Within ML-r2SCAN, without spin-orbit coupling, averaged at 300 K, Li6LaSc2As7 [P41212] is found to have a mean hole mass of 0.53 mₑ.
Ge10Si43Se47 glass was studied in ML-r2SCAN+rVV10 (remark: a learned potential made the glass), where its formation energy equals -0.20 eV/atom.